Please note that all values here are machine-learned estimates of the indicated method's results, not actual calculations or measurements. Some random noise has been added.

The bulk-to-interface transfer energy (dopant energy at the best interface site minus that in the semiconductor) for an interface between NiSi and SiGe(110) containing Pd at an interstitial site (remark: an idealized interface), according to estimated DFT (r2SCAN), is about -1.8 eV.
Property: dopant segregation energy; system: a single Co interstitial at the Si(001) face beneath a layer of Sc₂Pt (relaxed from COD 2106085) (remark: an idealized interface); estimated DFT (r2SCAN) value: -2.1 eV.
Next is a single Cu interstitial sitting between the a-ScTaO₄ film and the Si(001) surface (remark: an idealized interface; a learned potential made the glass), where estimated DFT (r2SCAN) puts the segregation energy (energy change on moving the dopant from inside the semiconductor to its most stable interface site) at about -0.3 eV.
In this work, the segregation energy (dopant energy at the best interface site minus that inside the semiconductor) for As at a site normally held by Si in the interfacial region of Ir (fcc)/SiGe(110) (remark: an idealized interface) at the estimated DFT (r2SCAN) level is -0.9 eV.
Based on estimated DFT (r2SCAN), the minimum segregation energy (interface minus semiconductor interior, at the most favourable site) for an interstitial Hf atom at the interface of ScSb (relaxed from COD 1527139) on Ge(001) (remark: an idealized interface) is estimated at about -2.47 eV.
We report the estimated DFT (r2SCAN) segregation energy (best interface site versus semiconductor bulk, negative values favour pile-up) for a single As atom replacing Si at the plane of contact between a-Zr₀.₆Tm₀.₄O₁.₅₄N₀.₁₇ and Si(001) (remark: an idealized interface; a learned potential made the glass) as -0.9 eV.
The entry for the NbC (rock salt)/SiGe(110) interface with a single In atom replacing Si (remark: an idealized interface) records the estimated DFT (r2SCAN) segregation energy as -0.9 eV.
For the P_Si substitutional defect at the LaGe/SiGe(001) interface (remark: an idealized interface), the dopant segregation energy (best interface site relative to the semiconductor interior, negative if the interface is preferred) at the estimated DFT (r2SCAN) level of theory is -0.7 eV.
Within the estimated DFT (r2SCAN) approximation, the segregation energy (best interface site versus semiconductor bulk, negative values favour pile-up) for vanadium at an interstitial site at the interface between WNi₄ and Si(001) (remark: an idealized interface) takes the value -2.09 eV.
The entry for interstitial Fe at the NbN/Ge(110) interface (remark: an idealized interface) records the estimated DFT (r2SCAN) segregation energy (negative when the best interface site is more stable than a site inside the semiconductor) as -2.9 eV.
Note that the estimated DFT (r2SCAN) interface segregation energy (referenced to the dopant inside the semiconductor, negative if the best interface site attracts it) for the Ru_i defect at the buried interface of Nb (bcc)-covered Ge(111) (remark: an idealized interface) is -3.5 eV.
Checked the estimated DFT (r2SCAN) dopant segregation energy (positive if the dopant prefers the semiconductor interior to every interface site) for a-HfO₂ on Si(001) with the Pt interstitial at the interface (remark: an idealized interface; a learned potential made the glass) and got -0.6 eV.
The value we adopt for the estimated DFT (r2SCAN) interfacial segregation energy of one Sn atom in place of a host Ge atom at the Sn/Ge(111) interface (remark: an idealized interface) is -0.2 eV.
Here the best-site segregation energy for an interstitial S atom at the interface of Ge(111) with an overlayer of Ti₂Ga₃ (remark: an idealized interface) is given by estimated DFT (r2SCAN) as -2.3 eV.
